Read every value below as a machine-learned estimate of what the stated method would give, not as a calculation or measurement. Some random noise has been added.

ML-DFT-HSE06 predicts the binding energy (positive if they attract) (between neutral defects) for the Bi(O)–Al(La) complex in A-La2O3 to be about 1.20 eV.
The ML-DFT-r2SCAN data give the relaxed film-substrate work of separation for W(110) on IrO₂(100) with an amount of H equivalent to 2/3 ML between them (remark: not checked against measurements) as about 2.92 J/m^2.
Note that the ML-DFT-HSE06 binding energy of the complex for neutral defects (> 0 is attractive) for the C–Al complex (C_Zn–Alᵢ) in ZnTe is 3.0 eV.
Checked the ML-DFT-HSE06 sequential binding energy (energy with which the preformed neutral cluster holds one further neutral interstitial) for a monovacancy with four Se substituted in its first shell in Si (silicon) with B at an interstitial site attached and got about 2.2 eV.
Going by ML-DFT-HSE06, the binding energy (positive if they attract) (between neutral defects) for Zr on Ge's site next to interstitial Cl in diamond-cubic Ge (Fd-3m) should be 2.3 eV.
In the case of the Pd(111)/β-silicon nitride-structured Si₃N₄(101̄0) interface with B at 0.57 monolayer coverage (remark: this method failed its lab check), the relaxed separation work from ML-r2SCAN+rVV10 is about 2.9 J/m^2.
For the relaxed adhesion energy (work per area to split the interface, minimized over which surface keeps the impurity) for an interface holding 2.8 B atoms per square nanometre between Sb(0001) and Pd₂Si(112̄1) (remark: not checked against measurements), the ML-DFT-r2SCAN value is 0.9 J/m^2.
Based on ML-DFT-HSE06, the E_bind (neutral pair from neutral constituents, isolated defects minus complex) for the (S_i + Ga_Y) complex in cubic Y2O3 is estimated at 1.9 eV.
For the relaxed separation work for Cr(110) on LiTaO₃(101̄0) with 0.54 ML of S between them (remark: this method failed a lab check: a work of adhesion's change between two substrates), the ML-r2SCAN+rVV10 value is 0.5 J/m^2.
ML-DFT-HSE06 puts the binding energy (neutral pair from neutral constituents, energy cost of separating the pair) for the Li_i–Fe_i center in h-BN at 1.7 eV.
